# Properties predicted by machine learning for real and hypothetical materials (not calculations)

ML-r²SCAN predicts that Nb3S8 (space group Pmma, no. 51) has a formation energy of -1.0 eV/atom.